Values estimated by a neural network for possibly hypothetical materials:

| Compound | Space group | Method | Heat of formation [eV per atom] |
|---|---|---|---|
| Ni3Pd | P21/m | ML-r2SCAN meta-GGA | 0.06 |